| crystal | symmetry | case | method | remark | ionization energy [eV] |
|---|---|---|---|---|---|
| CuI2O6(100) slab | C2/c | - | ML-r²SCAN+U | - | 7.00 |
| GaGeSe3(0001) slab | P-31m | - | ML-r²SCAN+D4 | - | 6.04 |
| Fe6Sb6O17(001) slab | P-4 | - | ML-r2SCAN | - | 3.95 |
| Na5Zn4ReO10(20-1) slab | C2/m | - | ML-r²SCAN+rVV10 | - | 4.48 |
| Cs2TeSe4(110) slab | C2/m | - | ML-r²SCAN+rVV10 | - | 3.54 |
| MgCdO2(01-18) slab | R-3m | - | ML-r2SCAN | - | 5.13 |
| Cs9(CN)2Cl7(10-3) slab | Cm | - | ML-r2SCAN | - | 4.93 |
| LiGaC(10-11) slab | R-3m | - | ML-r2SCAN | - | 2.99 |
| Cs2BaSiO4(11-1) slab | C2/m | - | ML-r2SCAN | - | 3.27 |
| Mg3Zn3Se4O18(112) slab | C2 | - | ML-r²SCAN+rVV10 | - | 7.68 |
| LiSmSe2(0001) slab | R-3m | - | ML-r²SCAN+rVV10 | 4f levels left out | 4.86 |
| CaInGa2SnN5 | Cc | (010) surface | ML-r2SCAN | - | 4.69 |
| MnPa2S6(10-10) slab | P-3 | - | ML-r²SCAN+rVV10 | - | 5.90 |
| ZnO(10-10) slab | P63mc | - | ML-r²SCAN+U | - | 5.83 |
| Hg3Te2S(100) slab | Cmc21 | - | ML-r2SCAN | - | 5.29 |
| K2(N3)Br | P4/mbm | (201) surface | ML-r2SCAN | - | 5.23 |
| Na2HTeSO5F3(011) slab | P21/c | - | ML-r2SCAN | - | 7.29 |
| SrCN2 | R-3c | (11-20) surface | ML-r2SCAN | - | 4.30 |
| LiZnGaO2(SO4) | Cc | (010) face | ML-r2SCAN | - | 7.31 |
| BeSiSe3(110) slab | C2221 | - | ML-r²SCAN+rVV10 | - | 6.06 |
| AgAlSeS(110) slab | Cc | - | ML-r²SCAN+rVV10 | - | 6.06 |
| Co2(SO4)3(11-20) slab | R-3c | - | ML-r²SCAN+U | - | 8.75 |
| Sc16In15AlO48(10-11) slab | R3 | - | ML-r2SCAN | - | 6.10 |
| LiCaMgSiN3(11-2) slab | C2/m | - | ML-r2SCAN | - | 3.64 |
| La2ScN3 | C2/c | (001) surface | ML-r²SCAN+rVV10 | - | 3.61 |
| Li4PN3(33-1) slab | Cc | - | ML-r2SCAN | - | 3.32 |
| NaYSi2O6(102) slab | P21/c | - | ML-r2SCAN | - | 6.11 |
| K4Sc2O5 | P21/c | (001) surface | ML-r2SCAN | - | 3.39 |
| Be3WN4(20-23) slab | P63mc | - | ML-r²SCAN+rVV10 | - | 6.19 |
| LiAcSe2(0001) slab | R-3m | - | ML-r2SCAN | - | 5.08 |
| KPb26HSe26(100) slab | Fm-3m | - | ML-r2SCAN | - | 4.66 |
| GdOF(01-15) slab | R-3m | - | ML-r2SCAN | - | 6.41 |